Estimates from a network trained on simulations (not calculations)

ML-r²SCAN+rVV10 with HSE06 band edges gives Nb5Ge3 (101) on top of ZnGeN2 (010) (remark: this method failed a lab check) a Schottky barrier to the conduction band of 1.05 eV.